# Surrogate-model predictions for real and hypothetical materials

ML-r2SCAN on a learned potential's paths predicts that Be migration by the interstitial mechanism in BeTe (space group F-43m) (charge: 2, path: the easiest) has a diffusion barrier of 0.30 eV.
ML-r2SCAN on a learned potential's paths predicts that hydrogen vacancy (V_H) diffusion in cubic H31C34Cl7O5 (space group #216) (ion charge: 2, path: the easiest) has a diffusion barrier of 0.79 eV.
ML-r2SCAN on a learned potential's paths predicts that interstitial magnesium (Mg_i) diffusion in hexagonal Ge3HfMgO9 (space group #188) (ion charge: 2, path: the easiest) has a diffusion barrier of 1.62 eV.
ML-r2SCAN on a learned potential's paths gives interstitial copper (Cu_i) diffusion in orthorhombic As2Cr2Cu (space group #63) (path: the easiest) a diffusion barrier of 0.31 eV.
ML-r2SCAN on a learned potential's paths predicts that interstitial copper (Cu_i) diffusion in cubic Cu7W (space group #225) (path: the easiest) has a diffusion barrier of 0.15 eV.
ML-r2SCAN on a learned potential's paths gives interstitial manganese (Mn_i) diffusion in tetragonal Mn4ScY3 (space group #123) (path: the easiest) a diffusion barrier of 0.54 eV.
ML-r2SCAN on a learned potential's paths gives Zn migration by the vacancy mechanism in HgZn2O3 (space group R-3m) (charge: 2, path: the easiest) a diffusion barrier of 0.81 eV.
ML-r2SCAN on a learned potential's paths gives interstitial silicon (Si_i) diffusion in orthorhombic Ca3Si5 (space group #63) (path: the easiest) a diffusion barrier of 0.71 eV.
ML-HSE06 on a learned potential's paths predicts that zinc vacancy (V_Zn) diffusion in tetragonal MgSe5Zn4 (space group #119) (ion charge: 2, path: the easiest) has a diffusion barrier of 1.13 eV.
ML-r2SCAN on a learned potential's paths gives tin vacancy (V_Sn) diffusion in monoclinic Ge2O6Sn (space group #15) (ion charge: 2, path: the easiest) a diffusion barrier of 2.12 eV.
ML-r2SCAN on a learned potential's paths predicts that interstitial sulfur (S_i) diffusion in orthorhombic As16S17 (space group #17) (ion charge: 2, path: the easiest) has a diffusion barrier of 0.67 eV.
ML-r2SCAN on a learned potential's paths gives Mn migration by the vacancy mechanism in Mn2CuPd (space group Imm2) (path: the easiest) a diffusion barrier of 0.85 eV.
ML-HSE06 on a learned potential's paths predicts that interstitial aluminum (Al_i) diffusion in trigonal Al2Cd2Te5 (space group #164) (ion charge: 1, path: the easiest) has a diffusion barrier of 0.70 eV.
ML-HSE06 on a learned potential's paths predicts that interstitial magnesium (Mg_i) diffusion in orthorhombic Mg2S3Zn (space group #43) (ion charge: 2, path: the easiest) has a diffusion barrier of 0.80 eV.
ML-r2SCAN+U on a learned potential's paths predicts that interstitial barium (Ba_i) diffusion in tetragonal Ba2LiO4Sc (space group #123) (ion charge: 1, path: the easiest) has a diffusion barrier of 0.53 eV.
ML-r2SCAN on a learned potential's paths gives oxygen vacancy (V_O) diffusion in rhombohedral Ba3O6Rh (space group #148) (ion charge: -2, path: the easiest) a diffusion barrier of 1.02 eV.
ML-r2SCAN on a learned potential's paths gives In migration by the vacancy mechanism in IrIn3 (space group Pm-3m) (path: the easiest) a diffusion barrier of 0.68 eV.
ML-r2SCAN on a learned potential's paths gives oxygen vacancy (V_O) diffusion in monoclinic O4TiZr (space group #4) (ion charge: -2, path: the easiest) a diffusion barrier of 0.67 eV.
ML-r2SCAN on a learned potential's paths predicts that O migration by the vacancy mechanism in Na2Os2O7 (space group Imma) (path: the easiest) has a diffusion barrier of 0.98 eV.
ML-r2SCAN on a learned potential's paths predicts that interstitial gallium (Ga_i) diffusion in cubic As7Ga8Sb (space group #216) (ion charge: 3, path: the easiest) has a diffusion barrier of 0.76 eV.
ML-r2SCAN on a learned potential's paths gives manganese vacancy (V_Mn) diffusion in hexagonal Fe3Mn4 (space group #191) (path: the easiest) a diffusion barrier of 0.82 eV.
ML-HSE06 on a learned potential's paths gives interstitial sulfur (S_i) diffusion in monoclinic Mn2S4Ti (space group #12) (path: the easiest) a diffusion barrier of 0.44 eV.
ML-HSE06 on a learned potential's paths predicts that silver vacancy (V_Ag) diffusion in monoclinic Ag2AlCd4GaSe8 (space group #11) (ion charge: 1, path: the easiest) has a diffusion barrier of 0.83 eV.
ML-r2SCAN+rVV10 on a learned potential's paths gives interstitial strontium (Sr_i) diffusion in inverse perovskite GeOSr3 (space group #62) (ion charge: 2, path: the easiest) a diffusion barrier of 0.16 eV.